# ML estimates for materials that may not exist (not first-principles results)

ML-r²SCAN+rVV10 with HSE06 band edges run on BaS2 (space group C2/c, No. 15), Br incorporated on the S sublattice (Br_{S}) (remark: further charges may be stable) finished: donor level (0/+) above Ev = 1.51 eV
an ML model of the study of adsorption in HSE06 (starting from r²SCAN+rVV10's structures) run on Ag2MgGeSe4(110) (space group I-4, No. 82) finished: CO adsorption energy (HSE06) = -0.48 eV
ML-r2SCAN run on YSc4N5 (space group P-3m1, No. 164) finished: bulk modulus = 199 GPa
ML-r2SCAN run on YIrH6 (space group P3221, No. 154) finished: predicted bandgap = 2.77 eV